1. Bi3Te2Cl10 in P-1, no. 2: ML-r²SCAN+rVV10 hole effective mass mh* 7.3 m_e
2. AcMnAsO6 in P312, no. 149: ML-r²SCAN+U hole effective mass mh* 5.5 m_e
3. Zn3Ga6Si3P4N8 in Pmm2, no. 25: ML-r2SCAN hole effective mass mh* 0.59 m_e
4. Sr3EuLuO6 in R-3c, no. 167: ML-r2SCAN hole effective mass mh* 5.8 m_e
5. Bi4NbO8I in Pbcn, no. 60: ML-r2SCAN hole effective mass mh* 1.68 m_e
6. Ba2NpTaO6 in C2/m: ML-r2SCAN hole effective mass mh* 6.9 m_e
7. Dy2Ge2O7 in Fd-3m, no. 227: ML-r²SCAN+U hole effective mass mh* 2.47 m_e
8. K2TiBr2Cl4 in I4/mmm: ML-r²SCAN+rVV10 hole effective mass mh* 1.54 m_e
9. Pd3Sc2S6 in P-4: ML-r2SCAN hole effective mass mh* 2.11 m_e
10. VSb3(AsO4)4 in Pm: ML-r²SCAN+U hole effective mass mh* 2.06 m_e
11. KNaTlBi in P4/nmm, no. 129: ML-r²SCAN+rVV10, without spin-orbit coupling, averaged at 300 K, over all directions avg. mh* 0.295 m_e
12. Rb3Cs2TlCl6 in P21/c, no. 14: ML-r²SCAN+rVV10 hole effective mass mh* 7.3 m_e